# Machine-learning estimates for possibly hypothetical materials (not calculations)

When Y2Au5F21 in P2/c is calculated with ML-r²SCAN, the CBM effective mass is 5.6 m_e.
We ran ML-r²SCAN on melt-quenched amorphous (ZnO)0.8(TiO2)0.147(Al2O3)0.053 (remark: a learned potential made the glass) and found that its total dielectric constant (electronic + ionic) is 14.1.
We ran ML-r2SCAN with HSE06 band edges on PtIn2 on GaN(0001) (remark: this method failed a lab check) and found that its n-type Schottky barrier height is 0.93 eV.
We ran ML-r2SCAN+U on NaSbPuCl6 in P-31c and found that its predicted VBM–CBM gap is 1.11 eV.
When Cu(111) on TiSi2(010) (C54 structure) is calculated with ML-r2SCAN+rVV10 (remark: this method failed a lab check), the interfacial cleavage energy is 3.07 J/m^2.
When RbAu2F7 in C2/c, no. 15 is calculated with ML-r²SCAN, the CBM effective mass is 5.6 m_e.
We ran ML-r²SCAN on amorphous Si88La4Al5Mg3 oxide (remark: a learned potential made the glass) and found that its predicted band gap including tail states is 4.68 eV.
When the O-terminated diamond (001)/ReSi interface is calculated with ML-r2SCAN with HSE06 band edges (remark: this method failed a lab check), the n-type Schottky barrier height is 3.09 eV.
We ran ML-r²SCAN on the Si_K + K_Si antisite pair in K4Ge3Si20 in Pm-3n, no. 223 (charge: 0) and found that its formation energy of a pair of neighbouring anti-site defects is 3.50 eV.
We ran ML-HSE06 with spin–orbit coupling on the In0.1875Al0.6875Ga0.125N/In0.0625Al0.625Ga0.3125N heterojunction on a (0001) GaN substrate (remark: this method failed a lab check) and found that its valence band offset of the first layer with respect to the second layer is 0.07 eV.
When SrCaTeSe in P-1, no. 2 is calculated with ML-r2SCAN+rVV10, the CBM effective mass is 0.41 m_e.
When Th4AlGaIr4 in P-31m is calculated with ML-r²SCAN, the shear modulus of elasticity is 30.7 GPa.
When the (11-2) surface of LiCaMgSiN3 in C2/m, no. 12 is calculated with ML-r²SCAN, the VBM depth below vacuum is 3.64 eV.
We ran ML-r²SCAN on VRh4 in I-43m, no. 217 and found that its Drude plasma frequency is 4.69 eV.
We ran ML-r2SCAN with HSE06's shift on melt-quenched amorphous (SiO2)0.579(Ta2O5)0.258(SrO)0.164 (remark: a learned potential made the glass; this method failed a lab check) and found that its predicted optical band gap Eg from the Tauc plot is 5.10 eV.
When the (102) surface of MgCoP in P4/nmm, no. 129 is calculated with ML-r²SCAN, the work function is 4.03 eV.
We ran an ML model of a dielectric-dependent hybrid with spin–orbit coupling on the β-Ga1.5Al0.5O3/β-In0.5Al1.5O3 heterojunction on a (−201) β-Al1.25Ga0.75O3 substrate (remark: this method failed a lab check) and found that its valence band offset of the first layer with respect to the second layer is -0.06 eV.
When NaSr2Y2H11 in I4/mmm is calculated with ML-r²SCAN, the predicted VBM–CBM gap is 1.19 eV.
When the PrB6 (111)/MgSiN2 (010) interface is calculated with ML-r2SCAN+rVV10 (remark: this method failed a lab check), the work of separation (WoS) is 1.60 J/m^2.
We ran ML-r²SCAN on the (113) surface of YPdGa5 in P4/mmm, no. 123 and found that its surface energy is 0.97 J/m^2.
We ran ML-HSE on the (001) surface of InAlSb2 in I-42d, no. 122 (from the bulk band edges) and found that its VBM depth below vacuum is 4.98 eV.
We ran ML-r2SCAN+rVV10 on the TaAs2 (100)/InGaN2 (100) [wurtzite (11-20)] interface (remark: this method failed a lab check) and found that its work of separation (WoS) is 2.08 J/m^2.
We ran ML-r2SCAN+rVV10 on neutral V(Ca) in CaMnSiS4 in Cmcm, no. 63 (Ca-rich) and found that its energy of formation is 6.40 eV.
We ran an ML model of a learned potential on melt-quenched amorphous Si8As19Se18S55 (at.%) and found that its density is 2.74 g/cm³.
When the (110) surface of Mn3O4 in P42/mbc (from the bulk band edges) is calculated with ML-HSE, the VBM depth below vacuum is 5.82 eV.
When In2SiSe in R-3m, no. 166 is calculated with ML-r²SCAN, the bulk modulus B0 is 50.7 GPa.
We ran ML-r2SCANh on InAgTi2O6 in Cmmm, no. 65 and found that its ε∞ is 5.67.
We ran ML-r2SCAN+rVV10, averaged at 300 K on ScCo3(BO3)4 in P21/c, no. 14 and found that its avg. mh* is 6.2 m_e.
When melt-quenched amorphous Si0.44Al0.37Hf0.19O0.743N0.714 is calculated with ML-r2SCAN+rVV10 (remark: a learned potential made the glass), the Young's modulus (Y) is 170 GPa.
We ran ML-r²SCAN on MgZn on amorphous Al2O3 (remark: a learned potential made the glass; this method failed a lab check) and found that its effective metal work function is 3.41 eV.
When the (010) surface of KAu3GeS4 in P212121, no. 19 is calculated with an ML model of the study of adsorption in HSE06 (starting from r2SCAN+rVV10's structures), the adsorption energy E_ads of S at the HSE06 level is 0.83 eV.
When C on Sb's site in MgTa2Ir3Sb3 in Cc is calculated with ML-HSE (remark: further charges may be stable), the E(0/-1) - E_VBM is 0.55 eV.